Approximate values: calculated results with some random noise added.

Within approximate r2SCAN with HSE06 band edges, the Schottky barrier Φ<sub>n</sub> for the V<sub>3</sub>Si/InGaP<sub>2</sub> (110) metal-semiconductor junction (remark: this method failed a lab check: a barrier's change between two contacts on one III–V crystal; this method failed a lab check: a barrier's change between two nitrides or other such compounds on Si or Ge) comes to about 0.94 eV.
We report the approximate r2SCAN with HSE06 band edges Schottky barrier Φ<sub>n</sub> for the TaC/6H-SiC (000-1) metal-semiconductor junction (remark: this method failed its lab check) as about 0.02 eV.
Our approximate r2SCAN with HSE06 band edges estimate of the Schottky barrier Φ<sub>n</sub> for the Ti<sub>5</sub>Ge<sub>3</sub>/ZnTe (110) metal-semiconductor junction (remark: this method failed a lab check: a barrier's change between two contacts on one III–V crystal; this method failed a lab check: a barrier's change between two nitrides or other such compounds on Si or Ge) is about 0.4 eV.
Evaluating the Schottky barrier Φ<sub>n</sub> for the NiAs<sub>2</sub>/AlN (0001) metal-semiconductor junction (remark: this method failed its lab check) with approximate r2SCAN with HSE06 band edges gives about 2.3 eV.
For the Schottky barrier Φ<sub>n</sub> of a trigonal HfTe<sub>2</sub> (0001)/tetragonal SnO<sub>2</sub> (110) stack (remark: this method failed a lab check: a barrier's change between two metals on one substrate), approximate r2SCAN+rVV10 with HSE06 band edges yields -0.03 eV.
When the TiRe/AlGaN<sub>2</sub> (0001) metal-semiconductor junction (remark: this method failed its lab check) is treated with approximate r2SCAN with HSE06 band edges, the Schottky barrier Φ<sub>n</sub> is 0.67 eV.
The approximate r2SCAN+rVV10 with HSE06 band edges result for the Schottky barrier Φ<sub>n</sub> of P42/nmc Nb4O5(100) on Fddd Sc2Te3(001) (remark: this method failed a lab check: a barrier's change between two metals on one substrate) is -0.14 eV.
Our approximate r2SCAN with HSE06 band edges estimate of the Schottky barrier Φ<sub>n</sub> for the RhSi/Si (111) metal-semiconductor junction, with Te segregation (remark: this method failed its lab check) is about -0.2 eV.
In the case of an orthorhombic Cu<sub>3</sub>Al (001)/tetragonal BaTiO<sub>3</sub> (100) stack (remark: this method failed a lab check: a barrier's change between two metals on one substrate), the Schottky barrier Φ<sub>n</sub> from approximate r2SCAN+rVV10 with HSE06 band edges is about 0.7 eV.
Approximate r2SCAN+rVV10 with HSE06 band edges Schottky barrier Φ<sub>n</sub> for the TiN (001)/tetragonal zirconia-structured ZrO<sub>2</sub> (101) interface: 0.9 eV.
In the case of VP on GaN(000-1) (remark: this method failed its lab check), the Schottky barrier Φ<sub>n</sub> from approximate r2SCAN with HSE06 band edges is about 0.13 eV.
The approximate r2SCAN+rVV10 with HSE06 band edges prediction for the Schottky barrier Φ<sub>n</sub> of a cubic TaIr<sub>3</sub> (100)/cubic SrTiO<sub>3</sub> (100) stack (remark: this method failed a lab check: a barrier's change between two metals on one substrate) is 0.59 eV.
The approximate r2SCAN with hybrid band edges electron barrier height for a-Si<sub>2</sub>Sm<sub>2</sub>O<sub>7</sub> on a GaN substrate (remark: a learned potential made the glass; this method failed a lab check: barrier for electrons; 4f levels left out) is about 2.42 eV.
Here the Schottky barrier Φ<sub>n</sub> for Fm-3m ScSb(100) on P21/c NdSe2(100) (remark: this method failed a lab check: a barrier's change between two metals on one substrate; 4f levels left out) is given by approximate r2SCAN+rVV10 with HSE06 band edges as 0.0 eV.
